Surrogate-model predictions

| Formula | Functional | Remark | Work of separation [J/m^2] |
|---|---|---|---|
| B-ended rhenium diboride-type ReB2 (0001)/K (110) interface | ML-predicted r²SCAN+rVV10 | this method has passed no lab check, and failed one on pairs that react | 1.3 |
| face-centered cubic Au (100) on a tetragonal InGaSb2 (001) [zincblende (100)] substrate | ML-predicted r²SCAN+rVV10 | this method failed a lab check: work of separation | 1.4 |
| body-centered cubic W (110) on a hexagonal Nb3S4 (11-20) substrate | ML-predicted r²SCAN+rVV10 | - | 2.3 |
| cubic Ir (110) on a cubic BaO (100) substrate | ML-predicted r²SCAN+rVV10 | this method failed a lab check: work of separation | 1.9 |
| monoclinic NbSb2 (20-1) on a hexagonal V2AlC (0001) substrate | ML-predicted r²SCAN+rVV10 | - | 3.4 |
| rock salt-type SrO (001)/La (111) interface | ML-predicted r²SCAN+rVV10 | this method failed a lab check: a work of adhesion's change between two substrates | 1 |
| cubic Ti2C (100) on a hexagonal PtSb (10-11) substrate | ML-predicted r²SCAN+rVV10 | - | 3.1 |
| cubic SrHg (111) on a TiSi2 (010) (Fddd) substrate | ML-predicted r²SCAN+rVV10 | - | 1.6 |
| P63/mmc Hf(0001) on Pm-3m SrZrO3(110) | ML-predicted r²SCAN+rVV10 | this method failed a lab check: work of separation | 2.4 |
| F-43m ZnTe(111)A on Fm-3m PbS(111) | ML-predicted r²SCAN+rVV10 | - | 0.3 |
| body-centered cubic W (100) on a hexagonal C (0001) substrate | ML-predicted r²SCAN+rVV10 | - | 1.7 |
| tetragonal MnF2 (100) on a trigonal CaCd2Sb2 (0001) substrate | ML-predicted r²SCAN+rVV10 | - | 0.5 |
| Cu3Au-type HfIr3 (111) on a hexagonal WC (10-10) substrate | ML-predicted r²SCAN+rVV10 | - | 5.1 |
| orthorhombic Zr3AlN (001) on a tetragonal Sr2Nb5O9 (001) substrate | ML-predicted r²SCAN+rVV10 | - | 2.2 |
| NaCl-type ThP (100) on a cubic AlAs (110) substrate | ML-predicted r²SCAN+rVV10 | this method failed a lab check: work of separation | 0.8 |
| body-centered cubic Li (110) on a rhombohedral Zr3O (10-11) substrate | ML-predicted r²SCAN+rVV10 | - | 1.7 |
| rhombohedral PdCoO2 (01-15) on a cubic Laves phase MgCu2 (100) substrate | ML-predicted r²SCAN+rVV10 | - | 3.1 |
| tetragonal Y2BiO2 (101) on an orthorhombic InS (100) substrate | ML-predicted r²SCAN+rVV10 | this method failed a lab check: work of separation | 0.8 |
| orthorhombic Nb2C (100) on a NaCl-type KI (110) substrate | ML-predicted r²SCAN+rVV10 | this method failed a lab check: work of separation | 0.9 |
| tetragonal YSi2 (103) on a cubic TiN (100) substrate | ML-predicted r²SCAN+rVV10 | - | 1.1 |
| Pm-3m TbHg(100) on Pm-3n Nb3Au(100) | ML-predicted r²SCAN+rVV10 | - | 3.4 |
| CuAu-I-type MnPt (110) on a tetragonal MgF2 (110) substrate | ML-predicted r²SCAN+rVV10 | this method failed a lab check: work of separation | 0.7 |
| B2 PrHg (100) on a eulytine-type Bi4Ge3O12 (100) substrate | ML-predicted r²SCAN+rVV10 | this method failed a lab check: work of separation | 3.1 |
| hexagonal perovskite Ba5Ta4O15 (0001) on an orthorhombic OsP2 (010) substrate | ML-predicted r²SCAN+rVV10 | - | 0.4 |
| cubic MgPd (100) on a B2 TmTl (111) substrate | ML-predicted r²SCAN+rVV10 | - | 2.7 |
| rhombohedral Ga3PO7 (11-20) on a B3 BeTe (110) substrate | ML-predicted r²SCAN+rVV10 | - | 1.3 |
| matlockite-type BaHCl (001) on a hexagonal Na3P (0001) substrate | ML-predicted r²SCAN+rVV10 | - | 0.2 |
| body-centered cubic W (110) on a tetragonal TiGa3 (101) substrate | ML-predicted r²SCAN+rVV10 | - | 3.9 |
| F-43m ZnTe(100) on P-43m Cu3TaTe4(100) | ML-predicted r²SCAN+rVV10 | - | 0.7 |
| P63/mmc Ho(10-10) on P63mc PbI2(0001) | ML-predicted r²SCAN+rVV10 | this method failed a lab check: work of separation | 1.2 |
| Fm-3m ScAs(100) on P63/mmc Nb2AlC(0001) | ML-predicted r²SCAN+rVV10 | - | 3.3 |
| orthorhombic ScSi (001) on a hexagonal AlN (10-10) substrate | ML-predicted r²SCAN+rVV10 | this method failed a lab check: work of separation | 2.6 |